Approximate values from a learned model for known or invented materials (not first-principles results):

Q: What does an ML model of the study of a defect (r2SCAN, against HSE06's band edges) give for interstitial P in SnGe2Si (space group I-42d) (remark: further charges may be stable)?
A: The defect's formation energy in mid-gap, under the growth that favours it is 3.11 eV.

Task: estimate the ML-DFT (r2SCAN) result for AgHf on amorphous ZrO2 (remark: a learned potential made the glass).
Answer: unrelaxed work of separation 2.68 J/m²